Surrogate-model predictions

| crystal | space group | case | theory | remark | result |
|---|---|---|---|---|---|
| fluorite CaF2 | - | complex of In at a Ca site and La on the Ca site | surrogate HSE06 | shallow levels aren't counted | ε(+2/0) above the valence band maximum 7.23 eV |
| monoclinic HfO2 | P21/c | nearest-neighbour pair of In on the Hf sublattice and the Mo_Hf substitutional defect | estimated HSE06 | shallow levels aren't counted | ε(0/-1) referenced to the valence band edge 3.5 eV |